Surrogate-model predictions for known or invented materials.

When orthorhombic Pd₈Ag₂Fe₂ScLa₃ (space group Cmmm) is calculated with ML-DFT (r2SCAN), the R(633 nm) is 53.4 %. We ran ML-DFT (r2SCAN) on tetragonal Mn₂SrCaSi₂ (space group P4mm) and found that its R(633 nm) is 47.6 %. When orthorhombic Zn₅MgY₆ (space group Cmmm) is calculated with ML-DFT (r2SCAN), the R(633 nm) is 51.2 %. We ran ML-DFT (r2SCAN) on orthorhombic CuInNi₂ (space group Cmmm) and found that its R(633 nm) is 60.0 %. We ran ML-DFT (r2SCAN) on Zn3Ga24Mo4Pt (space group P-4) and found that its R(633 nm) is 57.4 %. When orthorhombic Pd₄Ag₃Ga₈Mg₃ (space group Pmmm) is calculated with ML-DFT (r2SCAN), the R(633 nm) is 70.1 %. When Ba2Ag3NiAl4 (space group P-4m2) is calculated with ML-DFT (r2SCAN), the R(633 nm) is 65.6 %. We ran ML-DFT (r2SCAN) on Sc4RuS2 (space group Cmmm) and found that its R(633 nm) is 41.5 %. We ran ML-r²SCAN+U on tetragonal BiAs₂O₄ (space group I4₁/amd) and found that its R(633 nm) is 13.9 %. When cubic Rh₃IrGa₃ZrMg (space group Fm3̄) is calculated with ML-DFT (r2SCAN), the R(633 nm) is 50.1 %. When Ni3CoTe8 (space group C2/m) is calculated with ML-r²SCAN+rVV10, the R(633 nm) is 61.9 %. We ran ML-DFT (r2SCAN) on Ga7Cu2Ge3Pt2Rh (space group F-43m) and found that its R(633 nm) is 57.3 %.